# Output of a DFT surrogate

Calculations on the hydrogen interstitial (Hᵢ) in AlGa₃As₄ in P4̄3m, #215 (at the defect's most favorable μ limit) with ML-r2SCAN with HSE06 band edges (remark: further charges may be stable) yield an energy of formation for net charge -1 with the electron chemical potential at the VBM of 3.11 eV.
With ML-r2SCAN with HSE06 band edges, we obtain for strontium on the calcium site (Sr_Ca) in Ti₂Ca₂Sr₃N₆ in C2/c, #15 (at the defect's most favorable μ limit) (remark: further charges may be stable) an energy of formation for net charge -1 with the electron chemical potential at the VBM of 3.13 eV.
With ML-r2SCAN with HSE06 band edges, we obtain for interstitial As in MgGeAs2 in I-42d (in the growth that favours it most) (remark: further charges may be stable) an energy of formation for net charge -1 with the electron chemical potential at the VBM of 3.46 eV.
Calculations on interstitial P in Al6In4As5P5 in P-4m2 (in the growth that favours it most) with ML-r2SCAN with HSE06 band edges (remark: further charges may be stable) yield an energy of formation for net charge -1 with the electron chemical potential at the VBM of 3.78 eV.
With ML-r2SCAN with HSE06 band edges, we obtain for Nb on Hf's site in HfSiO4 in I41/amd (in the growth that favours it most) (remark: further charges may be stable) an energy of formation for net charge -1 with the electron chemical potential at the VBM of 6.82 eV.
With ML-r2SCAN+rVV10 with HSE06 band edges, we obtain for nitrogen on the selenium site (N_Se) in Bi₂Se₂S in Pnma, #62 (at the defect's most favorable μ limit) (remark: further charges may be stable) an energy of formation for net charge -1 with the electron chemical potential at the VBM of 3.70 eV.
Calculations on a selenium vacancy defect (Vac_Se) in MgCu₂SiSeS₃ in Cm, #8 (at the defect's most favorable μ limit) with ML-r2SCAN with HSE06 band edges (remark: further charges may be stable) yield an energy of formation for net charge -1 with the electron chemical potential at the VBM of 4.42 eV.
Calculations on a bismuth vacancy defect (Vac_Bi) in Bi₂S₃ in Pnma, #62 (at the defect's most favorable μ limit) with ML-r2SCAN+rVV10 with HSE06 band edges (remark: further charges may be stable) yield an energy of formation for net charge -1 with the electron chemical potential at the VBM of 2.47 eV.